ML estimates for materials that may not exist:

- non-crystalline TiO2–Ta2O5–La2O3 (66.7 mol% TiO2, 22 mol% Ta2O5, 11.3 mol% La2O3): ML-r2SCAN+rVV10 (remark: a learned potential made the glass) density 5.91 g/cm³
- amorphous Pd51Y29Ca20 oxide: ML-r2SCAN+rVV10 (remark: a learned potential made the glass) density 5.43 g/cm³
- amorphous Si55Y28Zr10Li7 oxide: ML-r2SCAN+rVV10 (remark: a learned potential made the glass) density 3.54 g/cm³
- non-crystalline Al2O3–SiO2–GeO2 (32.5 mol% Al2O3, 58.3 mol% SiO2, 9.3 mol% GeO2): ML-r2SCAN+rVV10 (remark: a learned potential made the glass) density 2.74 g/cm³
- amorphous Si25In7Te68: ML-r2SCAN+rVV10 (remark: a learned potential made the glass) density 4.68 g/cm³
- a-Al70Sb30: ML-r2SCAN+rVV10 (remark: a learned potential made the glass) density 4.41 g/cm³
- non-crystalline Nb2O5–SiO2 (36.1 mol% Nb2O5, 63.9 mol% SiO2): ML-r2SCAN+rVV10 (remark: a learned potential made the glass) density 3.23 g/cm³
- non-crystalline Hf0.6Y0.4O1.1N0.47: ML-r2SCAN+rVV10 (remark: a learned potential made the glass) density 7.92 g/cm³
- a-Co63Ti19Si18: ML-r²SCAN (remark: a learned potential made the glass) density 7.19 g/cm³
- a-Fe78Hf14Cr8: ML-r²SCAN (remark: a learned potential made the glass) density 9.08 g/cm³
- amorphous Hf48Zr22Al20Ta10 oxide: ML-r2SCAN+rVV10 (remark: a learned potential made the glass) density 7.49 g/cm³
- amorphous Ni48Fe26B18Ge8: ML-r²SCAN (remark: a learned potential made the glass) density 8.06 g/cm³
- non-crystalline Te58P35In7: ML-r2SCAN+rVV10 (remark: a learned potential made the glass) density 5.00 g/cm³
- amorphous Si77Al10B8Li5 oxide: ML-r2SCAN+rVV10 (remark: a learned potential made the glass) density 2.23 g/cm³
- non-crystalline B2O3–P2O5 (61 mol% B2O3, 39 mol% P2O5): ML-r2SCAN+rVV10 (remark: a learned potential made the glass) density 2.27 g/cm³
- amorphous Ti oxynitride with 74% N: ML-r2SCAN+rVV10 (remark: a learned potential made the glass) density 4.27 g/cm³
- non-crystalline Al0.78Si0.22O0.64N0.64: ML-r2SCAN+rVV10 (remark: a learned potential made the glass) density 3.08 g/cm³
- non-crystalline Si0.89Mg0.11O0.89N0.67: ML-r2SCAN+rVV10 (remark: a learned potential made the glass) density 2.72 g/cm³
- non-crystalline Te88S9Ge3: ML-r2SCAN+rVV10 (remark: a learned potential made the glass) density 5.49 g/cm³
- non-crystalline BaO–Al2O3–ZrO2 (54.4 mol% BaO, 26.6 mol% Al2O3, 19 mol% ZrO2): ML-r2SCAN+rVV10 (remark: a learned potential made the glass) density 4.54 g/cm³
- non-crystalline Na2O–SiO2–ZrO2–TiO2 (32.5 mol% Na2O, 45 mol% SiO2, 11.9 mol% ZrO2, 10.6 mol% TiO2): ML-r2SCAN+rVV10 (remark: a learned potential made the glass) density 2.82 g/cm³
- non-crystalline ZrO2-TiO2-Ta2O5 (molar ratio 78.6:19.4:2): ML-r2SCAN+rVV10 (remark: a learned potential made the glass) density 5.39 g/cm³
- non-crystalline Si0.62Sr0.38O0.4N0.81: ML-r2SCAN+rVV10 (remark: a learned potential made the glass) density 3.64 g/cm³
- non-crystalline In2O3–GeO2–Ga2O3 (37.8 mol% In2O3, 51.9 mol% GeO2, 10.4 mol% Ga2O3): ML-r2SCAN+rVV10 (remark: a learned potential made the glass) density 5.82 g/cm³
- non-crystalline Se64Te23Nb13: ML-r2SCAN+rVV10 (remark: a learned potential made the glass) density 4.81 g/cm³
- amorphous Ge27As20Sb4Mg49: ML-r2SCAN+rVV10 (remark: a learned potential made the glass) density 3.76 g/cm³
- non-crystalline S46Te28Ge26: ML-r2SCAN+rVV10 (remark: a learned potential made the glass) density 3.75 g/cm³
- non-crystalline SiO2-P2O5-GeO2 (molar ratio 91.1:4.7:4.2): ML-r2SCAN+rVV10 (remark: a learned potential made the glass) density 2.31 g/cm³
- amorphous La41Ti28Ta16Nb15 oxide: ML-r2SCAN+rVV10 (remark: a learned potential made the glass) density 5.83 g/cm³
- non-crystalline Si0.95Zr0.05O0.21N1.19: ML-r2SCAN+rVV10 (remark: a learned potential made the glass) density 3.15 g/cm³
- non-crystalline Al2O3–SiO2–TiO2–BaO (28.2 mol% Al2O3, 38.5 mol% SiO2, 23.1 mol% TiO2, 10.3 mol% BaO): ML-r2SCAN+rVV10 (remark: a learned potential made the glass) density 3.15 g/cm³
- amorphous Sr63Ti37 oxide: ML-r2SCAN+rVV10 (remark: a learned potential made the glass) density 4.21 g/cm³